A fitted model's guesses for known or invented materials:

formula & space group & method & tensile surface stress averaged over directions [N/m] \\
\hline
cubic Sn$_3$N$_4$(100) slab & Fd$\bar{3}$m, no. 227 & ML-r2SCAN & 0.57 \\
tetragonal In$_3$NiPd$_2$(100) slab & P4/mmm, no. 123 & ML-r2SCAN & 1.24 \\